ML estimates for possibly hypothetical materials (not simulated directly):

Formula, Space group, Method, Unscreened plasma energy of free electrons [eV]
Ni3Ag4Pd3, "Imm2, #44", ML-r²SCAN, 4.94